Estimates, from a fitted model

# ML-estimated forbidden gap [eV]; ML-estimated formation enthalpy [eV atom⁻¹]; ML-estimated bulk modulus B [GPa]; ML-estimated atomic volume [Å³]
SmBSb<sub>1.9</sub>Bi<sub>0.1</sub>O<sub>8</sub>: 3.26, -2.3, 120, 12.5
KAlTe<sub>2</sub>: 2.66, -1.0, 20, 32
Na<sub>2</sub>BeGeS<sub>4</sub> (I-4, #82): 3.65, -1.1, 38, 20
Ba<sub>0.97</sub>Eu<sub>0.001</sub>I<sub>1.029</sub>Cl: 5.94, -2.6, 29, 35
AlCoCl<sub>4</sub>: 3.35, -1.5, 16, 24
Be<sub>0.15</sub>Mg<sub>0.85</sub>O: 7.71, -3.1, 160, 9.0
Rb<sub>2</sub>PdN<sub>2</sub>: 1.26, -0.19, 31, 23
Be1 Na2 Pt1 Se4: 1.31, -0.8, 37, 22